Approximate values: calculated results with some random noise added.

Estimated conduction offset (film less substrate) for P63cm YInO3(10-10) on F-43m ScPtSb(100) (approximate r2SCAN+rVV10 with HSE06 band edges): about -0.8 eV.
The approximate r2SCAN+rVV10 with HSE06 band edges prediction for the conduction offset (film less substrate) of silver oxide (110) (Pn-3m)/sodium iodide (100) (Fm-3m) is -2.4 eV.
For CaSnF6(01-12) (R-3)/barium orthotitanate (001) (P2_1/c), the conduction offset (film less substrate) at the approximate r2SCAN+rVV10 with HSE06 band edges level of theory is -2.32 eV.
Next is germanium telluride (100) (Fm-3m)/chromium nitride (100) (Fm-3m), where approximate r2SCAN+rVV10 with HSE06 band edges puts the conduction offset (film less substrate) at about -0.4 eV.
According to approximate r2SCAN+rVV10 with HSE06 band edges, the conduction offset (film less substrate) for ruthenium monosilicide (100) (P2_13)/titanium dioxide (100) (P4_2/mnm) equals -0.44 eV.
The approximate r2SCAN+rVV10 with HSE06 band edges value of the conduction offset (film less substrate) for boron arsenide (110) (F-43m)/zirconia(001) (P4_2/nmc) is about 0.85 eV.
Checked the approximate r2SCAN+rVV10 with HSE06 band edges conduction offset (film less substrate) for InGaP2(001) (P-4m2) [zincblende (100)]/SrN2O6(100) (Pa-3) and got about 0.6 eV.
With the approximate r2SCAN+rVV10 with HSE06 band edges functional, the conduction offset (film less substrate) for boron phosphide (110) (F-43m)/zirconium(IV) nitride (100) (Pnma) works out to about 0.53 eV.
For lutetium oxide (100) (Ia-3)/silica(001) (P4_12_12), approximate r2SCAN+rVV10 with HSE06 band edges gives the conduction offset (film less substrate) as -0.39 eV.
The approximate r2SCAN+rVV10 with HSE06 band edges functional places the conduction offset (film less substrate) for manganese titanate (01-12) (R-3)/aluminum nitride (11-20) (P6_3mc) at -1.63 eV.
Density functional theory with approximate r2SCAN+rVV10 with HSE06 band edges puts the conduction offset (film less substrate) for cadmium oxide (100) (Fm-3m)/barium hydride iodide (001) (P4/nmm) at -1.4 eV.
The predicted conduction offset (film less substrate) for P63/mmc CuAlO2(11-20) on P42/mnm SnO2(101), using approximate r2SCAN+rVV10 with HSE06 band edges, is about 2.80 eV.
For sodium sulfide (110) (Fm-3m)/zirconia(11-1) (P2_1/c), the approximate r2SCAN+rVV10 with HSE06 band edges conduction offset (film less substrate) is 0.15 eV.
The predicted conduction offset (film less substrate) for silver zinc tin sulfide (001) (I-42m)/tungsten trioxide (001) (P4/nmm), using approximate r2SCAN+rVV10 with HSE06 band edges, is about 1.04 eV.
Method: approximate r2SCAN+rVV10 with HSE06 band edges; property: conduction offset (film less substrate); structure: indium monoselenide (0001) (P-6m2)/Gd3BiO3(20-1) (C2/m) (remark: 4f levels left out); value: -0.58 eV.
